Estimated by a model fitted to DFT

monoclinic ZrHfO4 (#7), Cr interstitial paired with a S-for-O substitution, ordered alloy | ML-HSE06 (remark: shallow levels aren't counted) | (+3/+4) defect level above the top of the valence band 1.65 eV
4H-SiC (P63mc), Re on C's site next to Si on C's site | ML-HSE06 (remark: shallow levels aren't counted) | (+2/+3) defect level above the top of the valence band 1.05 eV
m-ZrO2, Cu interstitial paired with a Si-for-Zr substitution | estimated HSE06 (remark: shallow levels aren't counted) | (-1/+1) defect level above the top of the valence band 4.3 eV
tetragonal HfSiO4 (#141), Si-site vacancy paired with a Cl-for-O substitution | surrogate HSE06 (remark: shallow levels aren't counted) | (-3/-1) defect level above the top of the valence band 2.99 eV
θ-Al2O3 (C2/m), As on O's site next to Te on O's site | estimated HSE06 (remark: shallow levels aren't counted) | (+4/+5) defect level above the top of the valence band 0.15 eV
wurtzite GaN (P63mc), O on N's site next to interstitial Li | ML-predicted HSE06 (remark: shallow levels aren't counted) | (0/+2) defect level above the top of the valence band 3.09 eV
monoclinic HfO2 (#14), Cu interstitial paired with a Ta-for-Hf substitution | estimated HSE06 (remark: shallow levels aren't counted) | (-1/0) defect level above the top of the valence band 4.84 eV
monoclinic Ga2O3, gallium divacancy | estimated HSE06 (remark: shallow levels aren't counted) | (-6/-5) defect level above the top of the valence band 2.97 eV